| crystal | space group | method | R at λ = 633 nm [%] |
|---|---|---|---|
| zirconium rhodium boride (Zr₈Rh₄B₁₉) | P3̄m1 | ML-r2SCAN meta-GGA | 52.8 |
| CaSc2Au4Ga | R-3m | ML-r2SCAN meta-GGA | 60.5 |
| lanthanum scandium telluride (LaScTe₆) | Amm2 | ML-r2SCAN+rVV10 | 56.3 |
| Ti₂Co₃Sn₂ intermetallic | R3m | ML-r2SCAN meta-GGA | 52.5 |
| MgMoAl6 | P4/mmm | ML-r2SCAN meta-GGA | 59.9 |
| NTiCo₄ | F4̄3m | ML-r2SCAN meta-GGA | 57.8 |
| Ba₆Sc₁₂Mn₂Tc₄Bi₃ | Cmcm | ML-r2SCAN meta-GGA | 46.7 |
| Pt₃Zn₂Ag intermetallic | P3̄m1 | ML-r2SCAN meta-GGA | 61.2 |
| Y2FeSi3 | Cm | ML-r2SCAN meta-GGA | 50.3 |
| Tc2IrN | P-6m2 | ML-r2SCAN meta-GGA | 59.5 |
| CaRh₆GeSb₃ | P6̄m2 | ML-r2SCAN meta-GGA | 51.8 |
| Ti₄AgBi intermetallic | P3̄m1 | ML-r2SCAN meta-GGA | 55.0 |
| Ca6Th4Fe5P6Ir3N8 | P-1 | ML-r2SCAN meta-GGA | 38.7 |
| SrAuGa intermetallic | P6̄m2 | ML-r2SCAN+rVV10 | 62.2 |
| vanadium potassium zirconium nitride (V₄KZr₃N₈) | R3̄m | ML-r2SCAN meta-GGA | 45.8 |
| GdTe2 | C2/m | ML-r2SCAN+rVV10 | 34.4 |
| yttrium indium telluride (Y₅In₂Te) | I4/mcm | ML-r2SCAN meta-GGA | 51.4 |
| LaPt₂Al intermetallic | R3̄m | ML-r2SCAN meta-GGA | 55.4 |
| YAu₃In₂ intermetallic | C2/m | ML-r2SCAN meta-GGA | 68.3 |
| Mo₂Si₃W₃ | Immm | ML-r2SCAN meta-GGA | 56.3 |
| Ca3ScSr8 | P3m1 | ML-r2SCAN meta-GGA | 68.6 |
| Y₃Mg₂Ag intermetallic | Cmmm | ML-r2SCAN meta-GGA | 53.6 |
| barium yttrium magnesium antimonide (Ba₂YMg₂Sb₄) | C2/m | ML-r2SCAN+rVV10 | 35.6 |
| Ca₃Sc₂ZnCd₆ intermetallic | P4/nmm | ML-r2SCAN meta-GGA | 53.2 |